Machine-learning estimates, not calculations

* Pnma PtSi(100) on Fm-3m PaAs(100): ML-r2SCAN+rVV10 work per unit area to separate the interface into two free surfaces 2.25 J m-2
* Pm-3m NbIr3(111) on P63mc PbI2(0001): ML-r2SCAN+rVV10 (remark: this method failed a lab check: work of separation) work per unit area to separate the interface into two free surfaces 0.62 J m-2
* tetragonal Ti5Se4(100) deposited on cubic LaRu2(111): ML-r2SCAN+rVV10 work per unit area to separate the interface into two free surfaces 1.57 J m-2
* tetragonal YSi2(001) deposited on rhombohedral Ba2NF(10-14): ML-r2SCAN+rVV10 (remark: this method failed a lab check: work of separation) work per unit area to separate the interface into two free surfaces 1.63 J m-2
* cubic ZrRh3(111) deposited on trigonal BaMg2Sb2(10-11): ML-r2SCAN+rVV10 (remark: this method failed a lab check: work of separation) work per unit area to separate the interface into two free surfaces 1.91 J m-2
* orthorhombic YGe3(021) deposited on fcc Pt(110): ML-r2SCAN+rVV10 work per unit area to separate the interface into two free surfaces 4.3 J m-2
* cubic ZnS(110) deposited on rhombohedral ZnPtF6(01-12): ML-r2SCAN+rVV10 work per unit area to separate the interface into two free surfaces 0.57 J m-2
* Ba(110) deposited on Zr-terminated SrZrO3(010): ML-r2SCAN+rVV10 (remark: this method failed a lab check: a work of adhesion's change between two substrates) reversible work per unit area to separate the interface into two free surfaces 1.31 J m-2
* hexagonal Ru(10-10) deposited on tetragonal TiSb2(110): ML-r2SCAN+rVV10 work per unit area to separate the interface into two free surfaces 3.59 J m-2
* Fm-3m CaO(100) on F-43m AgI(110): ML-r2SCAN+rVV10 work per unit area to separate the interface into two free surfaces 0.33 J m-2
* B2 YAg(111) deposited on FeB-type ZrGe(010): ML-r2SCAN+rVV10 work per unit area to separate the interface into two free surfaces 2.32 J m-2
* orthorhombic FeAl3Si2(110) deposited on rhombohedral KLaTe2(01-12): ML-r2SCAN+rVV10 (remark: this method failed a lab check: work of separation) work per unit area to separate the interface into two free surfaces 0.74 J m-2
* cubic ScAuSn(110) deposited on cubic Cu3NbSe4(110): ML-r2SCAN+rVV10 work per unit area to separate the interface into two free surfaces 1.23 J m-2
* monoclinic YNbO4(010) deposited on cubic GaP(110): ML-r2SCAN+rVV10 work per unit area to separate the interface into two free surfaces 0.54 J m-2
* orthorhombic Nb2C(100) deposited on hexagonal Na3As(10-10): ML-r2SCAN+rVV10 (remark: this method failed a lab check: work of separation) work per unit area to separate the interface into two free surfaces 1.3 J m-2
* Pbcn V2C(010) on P-6m2 GaSe(0001): ML-r2SCAN+rVV10 (remark: this method failed a lab check: work of separation) work per unit area to separate the interface into two free surfaces 1.21 J m-2
* rutile IrO2(100) deposited on bcc Cs(110): ML-r2SCAN+rVV10 work per unit area to separate the interface into two free surfaces 1.98 J m-2
* tetragonal CuAu(001) deposited on tetragonal BiOCl(001): ML-r2SCAN+rVV10 (remark: this method failed a lab check: work of separation) work per unit area to separate the interface into two free surfaces 0.68 J m-2
* cubic YP(100) deposited on monoclinic ZrSe3(001): ML-r2SCAN+rVV10 (remark: this method failed a lab check: work of separation) work per unit area to separate the interface into two free surfaces 0.55 J m-2
* hexagonal NbN(10-11) deposited on hexagonal Ru(0001): ML-r2SCAN+rVV10 work per unit area to separate the interface into two free surfaces 4.35 J m-2
* cubic Ba3SnO(110) deposited on orthorhombic Hf3AlN(010): ML-r2SCAN+rVV10 work per unit area to separate the interface into two free surfaces 1.54 J m-2
* enargite-type Cu3PSe4(010) deposited on monoclinic BiVO4(110): ML-r2SCAN+rVV10 work per unit area to separate the interface into two free surfaces 0.34 J m-2
* cubic Bi4Si3O12(100) deposited on cubic Rb2TeCl6(100): ML-r2SCAN+rVV10 work per unit area to separate the interface into two free surfaces 0.36 J m-2
* trigonal TiTe2(0001) deposited on palmierite-type Ba3V2O8(0001): ML-r2SCAN+rVV10 (remark: this method failed a lab check: work of separation) work per unit area to separate the interface into two free surfaces 0.26 J m-2